crystal  symmetry  system  method  defect formation energy [eV]
trigonal Ga5Zr14AsO14  P3m1, trigonal  neutral Ga vacancy, Ga-rich  ML-r²SCAN  2.03
cubic KSbO3 (potassium metaantimonate)  Fd-3m, cubic  neutral O vacancy, O-rich  ML-r2SCAN+rVV10  3.61